We used a machine-learned model to estimate what the named method would give for every value below; these are not calculations or measurements. Some random noise has been added.

For the segregation energy (best interface site versus semiconductor bulk, negative values favour pile-up) of a single Sb atom replacing Si at the interface of Si (111) with an overlayer of YCu<sub>2</sub> (remark: an idealized interface), estimated DFT (r2SCAN) yields about -0.90 eV.
When the Scᵢ-Se_Ge associate in zinc-blende Si₀.₅Ge₀.₅ (ordered arrangement of the alloy atoms) is treated with estimated hybrid DFT (HSE06), the binding energy Eb (positive = bound) for neutral defects is 1.3 eV.
Estimated hybrid DFT (HSE06) puts the pairing energy (isolated defects minus complex) for neutral defects for a defect pair of substitutional lithium on the tungsten site and interstitial sodium in 2H-tungsten diselenide at 1.2 eV.
This section concerns an adsorbed Co atom and a single Na adatom side by side in 1L-MoTe<sub>2</sub>, whose binding energy (drop in energy from two distant neutral defects to one neutral pair) in estimated hybrid DFT (HSE06) is 1.26 eV.
For the H_i defect located at the Si (110)/MoN boundary (remark: an idealized interface), the segregation energy per dopant atom expected from estimated DFT (r2SCAN) is -1.76 eV.
Evaluating the bulk-to-interface transfer energy (dopant energy at the best interface site minus that in the semiconductor) for an extra W atom between lattice sites at the Ir/Si (110) interface (remark: an idealized interface) with estimated DFT (r2SCAN) gives -2.9 eV.
The estimated r2SCAN+rVV10 functional places the work of adhesion (energy per area to part the interface into relaxed surfaces, leaving the impurity where the energy is lower) for Cr (110) in contact with NaCl (001) (rock salt structure) across an interface containing 8.6e14 atoms/cm² of Mn (remark: this method failed a lab check: a work of adhesion's change between two substrates) at 1.0 J/m^2.
The value we adopt for the estimated DFT (r2SCAN) interface segregation energy (referenced to the dopant inside the semiconductor, negative if the best interface site attracts it) of Sn on the Si sublattice at the buried interface of Zr<sub>0.9</sub>Y<sub>0.1</sub>O<sub>1.95</sub>-covered Si (001) (remark: an idealized interface; a learned potential made the glass) is about -0.2 eV.
Modelling the Sb-Si pair (SbTe–SiTe) in cubic ZnTe with estimated hybrid DFT (HSE06), one finds that the binding energy E_b (neutral defects, energy released on pairing) is 0.1 eV.
The estimated hybrid DFT (HSE06) number for the binding energy for neutral pair from neutral constituents (energy released on pairing) of Be on C's site next to interstitial Ag in C (Fd-3m) is 9.98 eV.
Going by estimated hybrid DFT (HSE06), the total binding energy (neutral cluster relative to all its separate neutral parts, positive if bound) for a single P2BV defect in Si-I should be 4.06 eV.
Estimated hybrid DFT (HSE06) | the defect in germanium made by adding interstitial O to the Si3V complex | capture energy (drop in energy on adding one neutral interstitial to the neutral cluster) | 3.13 eV
For a system consisting of a monovacancy with one P substituted in its first shell in α-Ge after capturing an interstitial Ta atom (remark: all defects neutral), the estimated hybrid DFT (HSE06) interstitial trapping energy is 3.7 eV.
If estimated hybrid DFT (HSE06) is used for a silicon–iron defect pair (Si(O)–Fe(i)) in hexagonal La2O3 (P-3m1), the resulting association energy for neutral pair from neutral constituents (positive if bound) is 3.8 eV.
The estimated hybrid DFT (HSE06) complex binding energy (neutral defects, isolated defects minus complex) for a complex of a silicon-on-zirconium substitution and a palladium-on-zirconium substitution (Si_Zr–Pd_Zr) in monoclinic zirconium(IV) oxide is 1.56 eV.
